Formula; Symmetry; Theory; Valence-band hole effective mass [m_e]
LiSn2Cu3S5 (lithium tin copper sulfide); #12; ML-r²SCAN; 0.82